Within ML-r2SCAN+rVV10 with HSE06 band edges, Se on Te's site in Cd4Se3Te (Pmn21) (in the growth that favours it most) (remark: further charges may be stable) is found to have a formation energy (EF = Eg/2) of -0.07 eV.

A vacancy on the O sublattice (VO) in MgFeCrO4 (Imma) (in the growth that favours it most) was studied in ML-r2SCAN with HSE06 band edges (remark: further charges may be stable), where its formation energy (EF = Eg/2) equals 1.86 eV.

Within ML-r2SCAN with HSE06 band edges, a vacancy on the O sublattice (VO) in K2Hf7ZnSi5TeO28 (P-1) (in the growth that favours it most) (remark: further charges may be stable) is found to have a formation energy (EF = Eg/2) of 2.98 eV.

Ba-site La (LaBa) in fresnoite (Ba2TiSi2O8) (in the growth that favours it most) was studied in ML-r2SCAN with HSE06 band edges (remark: further charges may be stable), where its formation energy (EF = Eg/2) equals -0.95 eV.

Interstitial Se in Nb2Pd3Se8 (Pbam) (in the growth that favours it most) was studied in ML-r2SCAN with HSE06 band edges (remark: further charges may be stable), where its formation energy (EF = Eg/2) equals 1.19 eV.

Zn-site Al (AlZn) in Cd2Zn2TeSe3 (C2) was studied in an ML model of the study of a defect (r2SCAN+rVV10, against HSE06's band edges, with one trapped carrier's self-interaction removed) (remark: further charges may be stable), where its E_form (mid-gap Fermi level, growth conditions favoring the defect) equals -0.27 eV.

Cu-site Mg (MgCu) in Sr2CuInO3S (P4/nmm) (in the growth that favours it most) was studied in ML-r2SCAN with HSE06 band edges (remark: further charges may be stable), where its formation energy (EF = Eg/2) equals 1.85 eV.

A Cr interstitial (Cr_i) in Pb2CrO4(PO4)2 (Pbcn) (in the growth that favours it most) was studied in ML-r2SCAN with HSE06 band edges (remark: further charges may be stable), where its formation energy (EF = Eg/2) equals 2.14 eV.

O-site As (AsO) in ringwoodite (Mg2SiO4) (in the growth that favours it most) was studied in ML-r2SCAN with HSE06 band edges (remark: further charges may be stable), where its formation energy (EF = Eg/2) equals 6.07 eV.

Interstitial H in In5Sb3P2 (P-1) was studied in an ML model of the study of a defect (r2SCAN+rVV10, against HSE06's band edges) (remark: further charges may be stable), where its E_form (mid-gap Fermi level, growth conditions favoring the defect) equals 1.26 eV.

Within ML-r2SCAN with HSE06 band edges, interstitial Sr in SrAg2Se2 (I4/mmm) (in the growth that favours it most) (remark: further charges may be stable) is found to have a formation energy (EF = Eg/2) of 2.87 eV.

A vacancy on the S sublattice (VS) in GeS (I4/mmm) (in the growth that favours it most) was studied in ML-r2SCAN with HSE06 band edges (remark: further charges may be stable), where its formation energy (EF = Eg/2) equals 1.33 eV.